SmBi2O4I (space group P4/mmm) was studied in ML-HSE06, where its electronic permittivity equals 5.75.
CaIn3VO8 (space group Cmcm) was studied in ML-HSE06, where its electronic permittivity equals 3.58.
Al6Tl4Zn6Si4S25 (space group P4/mmm) was studied in ML-r2SCAN, where its electronic permittivity by r2SCAN equals 4.85.
Within ML-HSE06, on the structure from r2SCAN+U, Cr2Zr3GeO11 (space group P-1) is found to have an electronic permittivity of 4.63.
Tl2C2O4 (thallium oxalate) (space group Pbam) was studied in ML-HSE06, where its electronic permittivity equals 3.77.
Within ML-HSE06, MgLuO4 (space group C2/m) is found to have an electronic permittivity of 3.19.
Within ML-HSE06, Co3Ti(PO4)4 (space group P2_1) is found to have an electronic permittivity of 3.79.
Within ML-HSE06, RbSc(SeO4)2 (space group P-3m1) is found to have an electronic permittivity of 2.53.
Within ML-r2SCAN, Ba2MgSi2O7 (dibarium magnesium disilicate) (space group P-42_1m) is found to have an electronic permittivity of 2.82.
La2O2Te (lanthanum oxytelluride) (space group P-3m1) was studied in ML-r2SCAN, where its electronic permittivity equals 5.87.
Within ML-r2SCAN, ordered Mg0.5Cd0.5Se (space group Pna2_1) is found to have an electronic permittivity by r2SCAN of 5.08.
Within ML-HSE06, La2Ag2Se3S (space group P21/c) is found to have an electronic permittivity of 7.65.
LiLa2ReO6 (space group P2_1/c) was studied in ML-r2SCANh, where its electronic permittivity equals 4.86.
Within ML-r2SCAN, Rb2Al4SnTe8 (space group C2) is found to have an electronic permittivity by r2SCAN of 6.19.
Sr3AsCl3 (space group Pm-3m) was studied in ML-HSE06, where its electronic permittivity equals 3.81.
Within ML-HSE06, HfH4FeBr3 (space group R-3m) is found to have an electronic permittivity of 5.48.